- Pd₂Cu₂Zn₇ (space group Imm2, #44): ML-r2SCAN interband part of Im ε(ω) at a photon energy of 1.5 eV 17.4
- Ca₂Pd (space group Fm3̄m, #225): ML-r2SCAN vibrational zero-point energy 22.6 meV per atom
- Gd2VO4(AsO4) (space group I-4m2): ML-r²SCAN shifted to the HSE06 gap long-wavelength refractive-index anisotropy 0.147
- CuBS₂ (space group Pna2₁, #33): ML-r2SCAN ω_LO,max at Γ 700 cm-1